## Hg₀.₁₂₅Zn₀.₅Mg₀.₃₇₅S₀.₃₇₅Se₀.₆₂₅/Al₀.₃₇₅Ga₀.₆₂₅As₀.₆₂₅Sb₀.₃₇₅ interface (substrate: InP(001))
ML-HSE06 + SOC results
remark: this method failed a lab check
electron barrier from the first layer into the second: 0.33 eV

## orthorhombic RhCuGe₂ (space group Pmc2₁, #26)
ML-r2SCAN results
remark: without LO-TO splitting
highest zone-center phonon frequency: 272 cm-1

## cubic Sc₁₄NbAl₇Pt₃₈ (space group I4̄3m, #217)
ML-r2SCAN, quasi-harmonic to first order results
mean linear thermal expansion at 300 K by r2SCAN: 9.3 10⁻⁶/K

## amorphous 25.2Al₂O₃–23In₂O₃–28.1ZrO₂–23.7SnO₂ (mol%)
ML-r2SCAN results
remark: a learned potential made the glass
static dielectric constant: 14.6

## triclinic SrLaFeSbO₆ (space group P1, #1)
ML-r2SCAN+U, with HSE06's ε∞ results
static dielectric constant: 18.6

## a-Ge₃₆Se₄₆Te₁₈
ML-r2SCAN results
remark: a learned potential made the glass
static dielectric constant: 13.2

## HfRu/AlGaN₂(0001) metal-semiconductor junction
ML-r2SCAN with HSE06 band edges results
remark: this method failed a lab check
electron barrier: 1.36 eV

## triclinic RbNaMnSi₄O₁₀ (space group P1̄, #2)
ML-HSE06 results
electronic permittivity: 2.39

## a-Hf₀.₅₆Al₀.₃₁Zr₀.₁₁Si₀.₀₂O₁.₃₁₉N₀.₃₅₁
ML-r2SCAN+rVV10 results
remark: a learned potential made the glass
formation energy: -3.11 eV/atom

## amorphous Ge24Ga8Se68
ML-HSE06 results
remark: a learned potential made the glass
predicted gap without tail states: 2.21 eV

## a-Ge₃₂Sb₄₈Te₂₀
ML-r2SCAN results
remark: a learned potential made the glass
static dielectric constant: 37.4

## monoclinic Y₃LuO₆ (space group C2/m, #12)
ML-r2SCAN results
formation energy: -3.82 eV/atom

## amorphous 44.7PbO–43.6SiO₂–11.7Ga₂O₃ (mol%)
ML-r2SCAN+rVV10 results
remark: a learned potential made the glass
formation energy: -2.26 eV/atom

## hexagonal Zr₂TiZn₂₄Ru₃Rh₆ (space group P6/mmm, #191)
ML-r2SCAN results
bulk modulus: 144 GPa

## hexagonal Zr₆AuAl (space group P6̄m2, #187)
ML-r2SCAN results
bulk modulus: 108 GPa

## (100) tetragonal LiMnSe₂ surface (space group I4₁/amd, #141)
ML-LDA results
work function: 5.22 eV

## Pm3̄m LaZn(110) on a P4₂/mnm SnO₂(100) substrate, coincidence cell 4
ML-r2SCAN+rVV10 results
remark: this method failed a lab check
work of separation: 3.20 J/m²

## (011) monoclinic CsBiS₂ surface (space group P2₁/c, #14)
ML-r2SCAN results
ionization energy: 4.43 eV

## Sc(0001)/single-layer GaTe contact
ML-r2SCAN+rVV10 results
unrelaxed work of separation: 2.90 J/m²

## crystalline WGa deposited on a-HfO₂
ML-r2SCAN results
remark: a learned potential made the glass; this method failed a lab check
effective work function: 4.02 eV

## Au₃Zn/Ge(001) metal-semiconductor junction
ML-r2SCAN results
interface energy: 0.57 J/m²

## (001) monoclinic Sn₁₁Pt₂₀Ge₄Au₄Zn₃ surface (space group C2/m, #12)
an ML model of the study of adsorption in HSE06 (starting from r2SCAN+U's structures) results
adsorption energy of CO by HSE06: -0.55 eV

## amorphous Sb75Ta18Mg7 oxynitride with 39% N
ML-HSE06 results
remark: a learned potential made the glass
predicted gap with tail states: 2.66 eV

## Pm3̄m BaSnO₃(100) covered by Pa3̄ MgTe₂(110), coincidence cell 3
ML-r2SCAN+rVV10 with HSE06 band edges results
valence offset (film less substrate): 2.62 eV